1. WTe3O12 [P-1, No. 2]: ML-r²SCAN hole mass 4 m_e